At the ML-DFT-r2SCAN level, Li6VCo3Ni6 (space group P-42c) shows a bulk modulus under hydrostatic loading of 88 GPa. According to ML-DFT-r2SCAN, SnMnSb (space group P4/nmm) has a θ_CW of -349 K. At the ML-DFT-r2SCAN level, SrCoIr2B (space group P4/mmm) shows an ε_2^inter(1.25 eV) of 21.5. At the ML-DFT-r2SCAN level, Ce3GeC2 (space group P6_3/mmc) shows a phonon contribution to the Helmholtz free energy (T = 200 K) of 13.3 meV atom⁻¹. According to ML-r²SCAN+rVV10 shifted to the HSE06 gap, C12H18BrN4O3Re (space group P-1) has a birefringence (λ = 589 nm) of 0.137. At the ML-r²SCAN+rVV10 level, Hf3GeO8 (space group P-43m) shows an E_coh per atom of 7.28 eV/atom. At the ML-DFT-r2SCAN level, La4Nb4AlO14F7 (space group Cc) (calculated at 300 K) shows a four-phonon share of heat-carrying phonon scattering in per cent of 8.6. According to ML-DFT-r2SCAN, MgZr9Cu18 (space group P2_12_12_1) has an ε_2^inter(0.75 eV) of 65.